Estimated by a model fitted to DFT

| crystal | space group | case | functional | migration barrier [eV] |
|---|---|---|---|---|
| HfSiO4 | I41/amd | Ta migration by the interstitial mechanism, zircon-type, charge +3 | ML-predicted HSE06 | 0.67 |